compound & symmetry & functional & theoretical maximum power conversion efficiency of a 0.5 μm thick solar cell from direct absorption [%] \\
\hline
CaScO3 & C2/m & ML-r2SCAN shifted to the HSE06 gap & 0.0 \\
Ca₂O₆PaTl₂ & No. 12 & ML-r2SCAN shifted to the HSE06 gap & 11.2 \\
GeSn₂Sr₁₅Te₁₈ & No. 1 & ML-r2SCAN shifted to the HSE06 gap + SOC & 23.4 \\
B₄Ba₅O₁₄W & No. 115 & ML-r2SCAN shifted to the HSE06 gap & 0.1 \\
K₂NpO₁₀Pb₃S & No. 2 & ML-r2SCAN+rVV10 shifted to the HSE06 gap & 0.6 \\
C₄H₄ZnN₂O₄Re & No. 14 & ML-r2SCAN+rVV10 shifted to the HSE06 gap & 0.2 \\
ClO₂SbZn & No. 11 & ML-r2SCAN shifted to the HSE06 gap & 0.0 \\
C₈H₁₂Cl₄ & No. 14 & ML-r2SCAN+rVV10 shifted to the HSE06 gap & 0.0 \\
Ag₂K₂S₄Zr & No. 21 & ML-r2SCAN+rVV10 shifted to the HSE06 gap & 1.7 \\
Ga₁₄O₄₇Rh₇Sr₂V₉ & No. 15 & ML-r2SCAN+U shifted to the HSE06 gap & 15.7 \\
Cs2NaFrCl4 & P2/m & ML-r2SCAN+rVV10 shifted to the HSE06 gap & 0.0 \\
AgMgFeF6 & P-31c & ML-r2SCAN+U shifted to the HSE06 gap & 1.8 \\
HoK₂ScSe₄ & No. 164 & ML-r2SCAN+rVV10 shifted to the HSE06 gap & 2.0 \\
HfO₉P₂Sr₂ & No. 9 & ML-r2SCAN shifted to the HSE06 gap & 0.1 \\
Mg₄O₁₉P₆ & No. 2 & ML-r2SCAN shifted to the HSE06 gap & 0.0 \\
F₁₂Ga₆Pb & No. 166 & ML-r2SCAN shifted to the HSE06 gap & 0.0 \\
Ca₃Cl₃P perovskite & - & ML-r2SCAN+rVV10 shifted to the HSE06 gap & 10.3 \\
Pd₂RbS₃ & No. 166 & ML-r2SCAN shifted to the HSE06 gap & 27.0 \\
AgBiCeS₄ & No. 74 & ML-r2SCAN+rVV10 shifted to the HSE06 gap & 23.9 \\
Ge₂S₆Si & No. 2 & ML-r2SCAN shifted to the HSE06 gap & 1.9 \\
Ga₂S₂Se₂Zn & No. 1 & ML-r2SCAN shifted to the HSE06 gap & 5.3 \\
HN₂Nb & No. 31 & ML-r2SCAN shifted to the HSE06 gap & 10.8 \\
Bi₆Ca₃Cs₄K₈ & No. 43 & ML-r2SCAN+rVV10 shifted to the HSE06 gap & 21.0 \\
Ca3Fe2Zr2SiO12 & I41/acd & ML-r2SCAN+U shifted to the HSE06 gap & 0.1 \\